Estimates, from a fitted model

# ML-estimated thermal conductivity [W/mK]; ML-estimated Debye temperature θ_D [kelvins]; ML-estimated microhardness [GPa]; ML-estimated formation enthalpy [eV per atom]
HfCoO₃ = 4.3 447 9 -2.76
Hf₂NiB₄As₂O₁₆ = 5.1 552 10 -2.52
LaFe₄Bi₁₂ = 1.6 171 2.0 -0.05
PtSnIr₁₄ = 33 344 4.4 -0.03
In₀.₀₄Ga₀.₉₆P = 38 433 9 -0.51
NaIn₀.₉₅Fe₀.₀₅O₂ = 5.2 453 4.2 -1.90
SrAs₂SiO₈ (space group C2/m) = 3.6 462 6.8 -2.28
CdNaAlS₃ = 1.5 257 1.7 -1.20
Tm6Mn2AgNO14 = 1.9 364 7.8 -2.99
BaZn0.9Sr0.1AsF = 1.8 288 3.3 -2.09
SrCaNiAs₂ = 14 250 3.7 -0.95
Sr₂Tm₂Ru₂Se₃O₅ = 2.1 273 5.1 -2.32
Rb3LaSb2I9Cl3 = 0.26 116 0.57 -1.22
YMgAu (space group P-62m) = 16 213 3.4 -0.69
H₂CO₃ (space group C2/c) = 2.5 319 1.3 -1.23
Y₅Ge₂.₅₉Sb₀.₄₁ (space group P6₃/mcm) = 1.5 311 5.0 -0.93